Predictions of a model fitted to DFT for known or invented materials.

Crystal & Symmetry & System & Theory & Remark & Result \\
\hline
Ce2Cu2Cd & C2/m & (401) surface plane & ML-r²SCAN & - & surface energy 1.0 J/m² \\
CH5PO3N2 & P-1 & - & ML-PBE0 & without LO-TO splitting & highest zone-center phonon 3593 cm⁻¹ \\
SrIn2O4 (strontium indate) & P2_1/c & interstitial In, defect formation energy minimized over growth conditions & ML-r²SCAN with HSE06 band edges & further charges may be stable & formation energy with Fermi level in mid gap 0.2 eV \\
Cd6MnO8 & Fm-3m & - & ML-r²SCAN & - & formation energy -1.4 eV per atom \\